Estimates, from a fitted model

# ML-estimated c-axis lattice constant [Å]; ML-estimated volume per atom [Å³]; ML-estimated modulus of compression [GPa]; ML-estimated point of fusion [kelvins]
ErRhS5 [P4/mmm]: 7.30 19.26 75 1400
NaFe0.95Co0.05As [P4/nmm]: 7.89 18.40 51 1200
Ga0.37In1.63Se3 [P61]: 15.76 27.7 34 1100
FeLi4 [P63/mmc]: 7.27 17.91 22 590
Rb2CoI6 [I4/mmm]: 11.32 39.0 13 670
Y2ZnN12 [P4/nbm]: 7.52 13.53 61 870
La7Ni4.8Cu11.2 [I-42m]: 6.10 19.25 72 990
La0.4Gd0.6 [P63/mmc]: 13.65 34.7 32 1300
Ba4Ho2Cd2O9 [P-4n2]: 8.24 17.30 90 1900
AsIr2C [P63/mmc]: 7.36 12.84 250 1600
Gd0.7Pr0.3Cl3O12 [P63/m]: 7.57 13.78 32 550
SrTa0.6V3.4O9 [P4/n]: 5.99 13.16 50 1700
Mg3Ti2O5F4 [I4/mmm]: 12.83 11.02 110 1600
Nd2Pd2.28Mg0.72 [P4/mbm]: 4.986 22.6 72 1300
SmCuAs [P-62m]: 6.95 19.57 90 1700
Co2TeO6 [P42/mnm]: 7.39 9.98 200 1600